Estimated by a model fitted to DFT

According to ML-predicted HSE06, N on O's site next to W on Zr's site in HfZrO4 (Pc) (an ordered alloy) has a binding energy (positive if they attract) (N_O(+3) + W_Zr(+2) → N_O–W_Zr(+5)) of -0.44 eV.
According to ML-estimated HSE06, interstitial Li next to interstitial N in monoclinic HfO2 (P21/c) has a binding energy (positive if they attract) (Li_i(+1) + N_i(-3) → Li_i–N_i(-2)) of 1.29 eV.